This document contains no calculations or measurements, only machine-learned estimates of what each named method would give. Some random noise has been added.

With surrogate r2SCAN meta-GGA, the segregation energy (minimum dopant energy over interface sites minus its energy within the semiconductor) for one B atom in place of a host Si atom at the plane of contact between Ni$_{3}$Sn$_{4}$ (relaxed from COD 2106093) and Si(100) (remark: an idealized interface) is about -0.7 eV.
When Pt(111)/SrF$_{2}$(110) with 8.5e14 atoms/cm² of B between film and substrate (remark: this method failed a lab check: a work of adhesion's change between two substrates) is treated with surrogate r²SCAN+rVV10, the relaxed separation energy per unit area is 0.8 J m⁻².
Using surrogate HSE06 hybrid DFT, we find that the binding energy of the complex (energy released on pairing) for neutral defects for Br on S's site next to interstitial Cl in 2H-WS2 (P63/mmc) is 0.96 eV.
For a system consisting of an extra Nb atom between lattice sites at the interface of Si(110) with an overlayer of Ta$_{5}$B$_{6}$ (relaxed from COD 1511648) (remark: an idealized interface), the surrogate r2SCAN meta-GGA dopant segregation energy is about -1.9 eV.
